These calculated values have been blurred a little, so none is exact.

The valence band discontinuity ΔEv (positive if higher in the bottom layer) for the 2D heterostructure HfSSe/MoxW1−xTe2 (x = 0.75) (remark: this method failed a lab check: barrier for holes), according to approximate r²SCAN+rVV10 with HSE06 band edges, is about 1.18 eV.
Method: approximate r²SCAN+rVV10 with HSE06 band edges; property: valence band discontinuity ΔEv (positive if higher in the bottom layer); structure: the 2D heterostructure CdPSe3/BiTeBr (remark: this method failed a lab check: barrier for holes); value: -0.22 eV.
Going by approximate r²SCAN+rVV10 with HSE06 band edges, the valence band discontinuity ΔEv (positive if higher in the bottom layer) for PbI2 on In2Se3-down (remark: this method failed a lab check: barrier for holes) should be 1.1 eV.
Here the valence band discontinuity ΔEv (positive if higher in the bottom layer) for the 2D heterostructure SrFI/SiH (remark: this method failed a lab check: barrier for holes) is given by approximate r²SCAN+rVV10 with HSE06 band edges as about 1.78 eV.
